Properties predicted by machine learning for real and hypothetical materials.

Formula & Method & Remark & Conduction band offset Ec(Zn₀.₃₁₂₅Cd₀.₆₈₇₅S) − Ec(InAs₀.₃₁₂₅P₀.₆₈₇₅) [eV] \\
\hline
InP₀.₆₈₇₅As₀.₃₁₂₅/Cd₀.₆₈₇₅Zn₀.₃₁₂₅S heterojunction (substrate: GaAs₀.₅Sb₀.₅(001)) & ML-HSE06+SOC & this method failed a lab check & 0.1 \\